Compound; Symmetry; System; Theory; Remark; Result
Ge with an amorphous Si0.9Er0.1O1.95 overlayer; -; -; ML-r²SCAN with hybrid band edges; "a learned potential made the glass; this method failed a lab check; 4f levels left out"; electron injection barrier 4.24 eV
rhombohedral Al2O3 (01-12) on top of cubic C (111), coincidence cell 3; -; -; ML-r²SCAN+rVV10; this method failed a lab check; work of separation (WoS) 3.06 J m-2
a-Si–Se (22 at.% Si and 78 at.% Se); -; -; an ML model of a learned potential; -; mass density (ρ) 3.39 g/cm³
SbGe5(100) slab; Amm2, orthorhombic; -; an ML model of the study of adsorption in HSE06+D4 (starting from r²SCAN's structures); -; ΔE_ads of H (HSE06-D4) -0.34 eV
K3Na5Ba4O8; P-3m1; interstitial Ba; ML-r²SCAN+rVV10 with HSE06 band edges; further charges may be stable; (0/−) level relative to the valence band maximum 3.75 eV
PtSn5(001) slab; P2/m, monoclinic; -; ML-r²SCAN+rVV10; -; E_vac − EF 4.33 eV
Mg3Al2; Cmmm, orthorhombic; -; ML-r2SCAN; -; bare plasma frequency ωpl 7.83 eV
La0.5Y0.5AlO3/AgSbO3 interface grown on KNbO3(001); -; -; an ML model of a dielectric-dependent hybrid+SOC; this method failed a lab check; VBO (La0.5Y0.5AlO3 relative to AgSbO3) -0.75 eV
BeAl7Si3B7; P63mc; -; ML-r2SCAN; -; heat of formation -0.06 eV per atom
MnCo2ZnSn; P3m1, trigonal; -; ML-r2SCAN; -; modulus of elasticity in shear 56 GPa
Si3Sn8GeAs16; R3, rhombohedral; -; ML-r²SCAN+rVV10; -; electron band mass 0.207 m_0
Al6IrO12; R-3; -; ML-HSE06; -; high-frequency dielectric constant 4.84
Ir7AgSn2; I4/mmm; -; ML-r2SCAN; -; heat of formation 0.07 eV per atom
W(110) on ZnGa2O4(001) (spinel structure); -; -; ML-r²SCAN+rVV10 with HSE06 band edges; -; n-type Schottky barrier height 0.63 eV
Pd4Pt4In; I4/mmm, tetragonal; -; ML-r²SCAN+rVV10; -; K0 222 GPa
YAgSiS4; P21/m; (011) surface, from the bulk band edges; ML-r2SCAN; -; E_vac − E_VBM 6.00 eV
EuTi16Ge15Se48; R3, rhombohedral; -; ML-r²SCAN+U+rVV10; -; K0 32.8 GPa
VIr3/InAlP2 (001); -; -; ML-r2SCAN; -; interface energy 0.81 J m-2
amorphous Ge12As9Se43S36; -; -; ML-r²SCAN+D3; a learned potential made the glass; estimated bandgap energy with band tails omitted 1.97 eV
LaGaTe2(021) slab; Pmc21, orthorhombic; -; ML-r2SCAN; -; surface formation energy 0.50 J m-2
Ca2MgIn2As4; P21, monoclinic; -; ML-r²SCAN+rVV10; -; heat of formation -0.85 eV per atom
Sc2CoOs5Si2; P4/mbm, tetragonal; -; ML-r2SCAN; -; estimated bandgap energy 0.00 eV
Ti2Ga/BP (001); -; -; ML-r2SCAN; -; interface energy 0.88 J m-2
amorphous B80H6C6N8 at 2.025 g/cm³; -; -; ML-r²SCAN+rVV10; a learned potential made the glass; energy of formation 0.09 eV per atom